crystal	space group	theory	lowest plasmon [eV]
Pd2Ni2La3Si4	Immm	ML-DFT-r2SCAN	14